Surrogate-model predictions

Formula & Space group & System & Functional & Result \\
\hline
m-HfO2 & - & B_Hf-O_i complex & ML-estimated HSE06 & E_B (neutral) 1.45 eV \\
zinc-blende AlAs & F-43m & nearest-neighbour configuration of Te at a site normally held by As and Sc at a site normally held by Al & ML-predicted HSE06 & binding energy associated with Sc_Al(0) + Te_As(+1) → Sc_Al–Te_As(+1) 0.13 eV \\
4H-SiC & - & Ge on Si's site next to O on Si's site & ML-estimated HSE06 & binding energy (positive if they attract) (Ge_Si(0) + O_Si(+1) → Ge_Si–O_Si(+1)) 0.15 eV \\
bixbyite In2O3 & Ia-3 & P on In's site next to interstitial Cr & ML-predicted HSE06 & binding energy (positive if they attract) (P_In(0) + Cr_i(+1) → P_In–Cr_i(+1)) 1.63 eV \\